* AlAs (F-43m), Cu on Al's site, in the growth that favours it most: ML-r2SCAN+rVV10 with HSE06 band edges (remark: further charges may be stable) formation energy with Fermi level in mid gap 1.18 eV
* orthorhombic YCrAs$_2$S$_6$ (100) surface (Fdd2, No. 43): ML-DFT-r2SCAN ionization potential 5.78 eV
* amorphous Y$_2$O$_3$-SiO$_2$-MgO (molar ratio 37.9:56.6:5.5): ML-DFT-r2SCAN (remark: a learned potential made the glass) formation energy -3.43 eV/atom
* amorphous SiO$_2$/HfO$_2$ stack with an oxide layer whose cations are 75% ytterbium and 25% zirconium: ML-DFT-r2SCAN (remark: a learned potential made the glass; this method failed a lab check; the HfO2 is largely crystalline) threshold shift -0.199 V
* ZrO$_2$–largely disordered NiSc interface: ML-DFT-r2SCAN (remark: a learned potential made the glass; this method failed a lab check) effective work function 3.54 eV
* ScAgAu4 (Cm), (100) surface: ML-DFT-r2SCAN work function 4.61 eV
* amorphous Si27Se67Te6: an ML model of a learned potential density 3.31 g/cm³
* MgO(100) [Fm-3m] on a CoAsS(010) [Pca2$_1$] substrate: ML-r2SCAN+rVV10 with HSE06 band edges valence offset (film less substrate) -0.39 eV
* triclinic Mg$_2$Ti$_2$Cu$_4$WO$_{11}$ (P-1, No. 2), Al-for-Mg substitution (AlMg): ML-r2SCAN with HSE06 band edges (remark: further charges may be stable) transition level above valence band (+1/0) 1.92 eV
* KHf8C2N8 (P2/m): ML-DFT-r2SCAN bulk modulus 136 GPa
* monoclinic Ti$_7$Si$_{16}$TeO$_{48}$ (P2, No. 3): ML-DFT (LDA) bulk modulus 73 GPa
* rhombohedral Ba$_2$CaSi$_6$O$_6$N$_6$ (R-3, No. 148), neutral vacant O site (VO), O-rich growth conditions: ML-DFT-r2SCAN defect formation energy 5.85 eV
* cubic InGaSbCl$_7$ (I2$_1$3, No. 199), Li interstitial (Li$_{\mathrm{i}}$): ML-r2SCAN+rVV10 with HSE06 band edges (remark: further charges may be stable) transition level above valence band (+1/0) 2.92 eV
* Fm-3m Ir(110) on Pnma YFeO3(001): ML-r2SCAN+rVV10 with HSE06 band edges (remark: this method failed a lab check) electron barrier 1.66 eV
* cubic strontium scandium oxide Sr$_{26}$ScO$_{27}$ (Fm-3m, No. 225): ML-DFT-r2SCAN predicted band gap 0.00 eV
* orthorhombic GaTeBr (Cmc2$_1$, No. 36): ML-r2SCAN+rVV10 shear modulus 12.1 GPa
* amorphous Mg46Si39Al9Ti6 oxide: ML-DFT-HSE06 (remark: a learned potential made the glass) predicted gap with tail states 4.79 eV
* Ni(001) on an antifluorite-type Li$_2$O(110) substrate: ML-r2SCAN+rVV10 with HSE06 band edges electron barrier 3.47 eV
* monoclinic MnFe$_{10}$CoAs$_9$P$_3$O$_{45}$ (C2/c, No. 15): ML-DFT-HSE06 electronic permittivity 3.76
* monoclinic Ag$_2$ZnHfTeS$_3$ (Cm, No. 8), T/K = 300: ML-r2SCAN+rVV10 isotopically pure lattice thermal conductivity 0.79 W/(m K)
* Ge(110) contacted by PdCu$_3$: ML-r2SCAN with HSE06 band edges (remark: this method failed a lab check) electron barrier 0.56 eV
* orthorhombic cesium lithium mercury sulfide CsLiHgS$_2$ (Cmme, No. 67): ML-DD-r2SCANH with spin-orbit coupling predicted band gap 4.24 eV
* monoclinic hafnium calcium nitride Hf$_3$CaN$_2$ (P2$_1$/m, No. 11), neutral vacant N site (VN), N-rich growth conditions: ML-DFT-r2SCAN defect formation energy 4.17 eV
* amorphous Ga19Te56Se25: ML-DFT-HSE06 (remark: a learned potential made the glass) predicted gap without tail states 1.36 eV
* La2Rh2Sb (Immm): ML-DFT-r2SCAN plasma frequency 3.27 eV
* tetragonal BaCd(O$_2$)$_2$ (I4$_1$/a, No. 88), T/K = 300: ML-DFT-r2SCAN isotopically pure lattice thermal conductivity 1.91 W/(m K)
* cubic titanium tin oxide Ti$_4$SnO$_3$ (Pm-3m, No. 221): ML-DFT-r2SCAN (remark: without LO-TO splitting) top optical phonon 492 cm⁻¹
* In2SbAs (P-4m2), neutral As vacancy, As-rich: ML-r2SCAN+rVV10 defect formation energy 2.60 eV
* TaO$_2$(100) [P4$_2$/mnm] on top of Mg$_2$V$_2$O$_7$(001) [P-1]: ML-r2SCAN+rVV10 (remark: this method failed a lab check) work of separation 1.53 J/m²
* triclinic strontium carbide SrC$_3$ (P-1, No. 2): ML-r2SCAN+rVV10 predicted band gap 0.00 eV
* crystalline W3ZrC4 on amorphous ZrO2: ML-DFT-r2SCAN (remark: a learned potential made the glass) unrelaxed work of separation 1.95 J/m²
* orthorhombic Cu$_2$Sb$_{10}$Te$_4$Se$_3$S$_9$ (010) surface (Cmm2, No. 35): ML-r2SCAN+rVV10 surface energy 0.30 J/m²